Estimates, from a fitted model

For each compound: ML-estimated total thermal conductivity [W m⁻¹ K⁻¹]; ML-estimated average atomic volume [Å³]
CrSb3: 5.4, 24
Co0.98Fe0.02As2.92: 11.2, 17.2
Mg12ZnFe4 (Im-3): 15.1, 18.6
Tl2CdSb2Se5: 0.476, 28
Y3In5O12: 7.3, 13.4
CaBe2Sb2 (P-3m1): 7.5, 22
Gd3ScO6: 4.46, 14.6
Mn6Sn3P4S22: 1.85, 22